A fitted model's guesses for real and hypothetical materials (not simulated directly).

BaLa2ZnH6C2O6 (P-1) by ML-r2SCAN+rVV10 → m_e* 3.0 m_e
SrLuAgSe₂S (I4̄, tetragonal) by ML-r²SCAN → m_e* 0.56 m_e
CdZn7(O2)8 (R-3) by ML-r²SCAN → m_e* 2.59 m_e
Ag₁₄Mg₂S₉ (P1̄, triclinic) by ML-r2SCAN+rVV10 → m_e* 0.195 m_e
β-Yb₂Si₂O₇ by ML-r²SCAN → m_e* 31 m_e
C₁₄H₃₄N₁₂O₁₂S₄ (C2/c, monoclinic) by ML-r2SCAN+rVV10 → m_e* 11.0 m_e
Bi₂O₂(SO₃) (Pm, monoclinic) by ML-r2SCAN+rVV10 → m_e* 0.74 m_e
C₂H₁₀AlB₅N₂O₁₀ (Pc, monoclinic) by ML-r2SCAN+rVV10 → m_e* 0.83 m_e
Ag5TaO5 (C2/c) by ML-r²SCAN → m_e* 0.75 m_e
NiIn₂O₄ (Fd3̄m, cubic) by ML-r²SCAN → m_e* 0.255 m_e
Sc2Te2S (Fdd2) by ML-r2SCAN+rVV10 → m_e* 0.64 m_e
Si₂TiI₂Br₆ (C2/m, monoclinic) by ML-r2SCAN+U+rVV10 → m_e* 8.0 m_e